These calculated values have been blurred a little, so none is exact.

What does approximate r²SCAN with HSE06 band edges give for the φ$_{Bn}$ of a CaAu$_{5}$/6H-SiC(0001) Schottky junction (remark: this method failed its lab check)? about 1.85 eV.
With the approximate r²SCAN functional, the energy change on moving the impurity from the main interface site to a substitutional site in the germanium interior for the Ge/Si(001) heterojunction with Be on an interfacial Ge or Si site (1.69×10¹⁴ per cm²) works out to about -0.2 eV.
Next is titanium-vacancy-assisted migration of titanium-site tin in hcp Ti (#194), where approximate r²SCAN puts the vacancy formation energy at 2.8 eV.
The predicted valence band step from TeO$_{2}$ to Si for the Si(111)/TeO$_{2}$(110) interface, using approximate r²SCAN+rVV10 with HSE06 band edges, is about 2.4 eV.
System: the $\mathrm{H_{i}}$-$\mathrm{Se_{Si}}$ associate in Si; functional: approximate HSE06; pair binding energy (neutral defects, positive if bound): about 1.31 eV.
In the case of interstitial nitrogen ($\mathrm{N_{i}}$) diffusion in β-Ga$_{2}$O$_{3}$ (#12, charge state +3), the upper limit of the migration energy within the (2 0 -1) plane from approximate r²SCAN is 2.0 eV.
The entry for S for Si in plane 4 (site 8, with 4 Si as neighbours) at a contact of amorphous Ti0.50Si0.50 on Si, wide sample 7 records the approximate r²SCAN (VASP, unrelaxed) change in electron Schottky barrier height as -0.4 eV.
Density functional theory with approximate r²SCAN+rVV10 with HSE06 band edges puts the conduction band step from YSF to Zn$_{3}$P$_{2}$ for P42/nmc Zn3P2(101) on P63/mmc YSF(0001) at about -0.54 eV.
Result for the $\mathrm{V_{O}}$-$\mathrm{C_{O}}$ associate in monoclinic ZrO$_{2}$, approximate HSE06 level, pair binding energy (neutral defects, positive if bound): about 3.58 eV.
For crystalline Cr in contact with a-Al$_{2}$O$_{3}$, interfacial oxygen 7 nm⁻² (remark: a learned potential made the glass), the approximate r²SCAN W$_{sep}$ (unrelaxed) is about 1.2 J/m2.
For the valence band step from MgS$_{0.4375}$Se$_{0.5625}$ to Hg$_{0.1875}$Zn$_{0.8125}$Se for HgZnSe (Hg content 18.75%)/MgSSe (Se content 56.25%), (001) orientation, at the in-plane lattice constant of InP, the approximate HSE06 with spin–orbit coupling value is about 1.12 eV.
Within the approximate HSE06 approximation, the pair binding energy (p-type limit, E$_{F}$ = E$_{v}$, positive if bound) for the $\mathrm{F_{N}}$-$\mathrm{F_{N}}$ associate in gallium nitride GaN takes the value about -1.4 eV.
Question: For LaIn$_{0.75}$Lu$_{0.25}$O$_{3}$/LaSc$_{0.25}$In$_{0.75}$O$_{3}$, (001) orientation, at the in-plane lattice constant of LaSc$_{0.25}$In$_{0.75}$O$_{3}$ (remark: this method failed a lab check: barrier for electrons), what is the conduction band step from LaIn$_{0.75}$Lu$_{0.25}$O$_{3}$ to LaSc$_{0.25}$In$_{0.75}$O$_{3}$ in approximate dielectric-dependent hybrid with spin–orbit coupling? Answer: about 0.17 eV.
When the $\mathrm{Si_{Al}}$-$\mathrm{La_{Al}}$ associate in alpha-Al$_{2}$O$_{3}$ (#167) is treated with approximate r²SCAN, the metastable transition level ε(−/2−) measured from the VBM is about 6.95 eV.
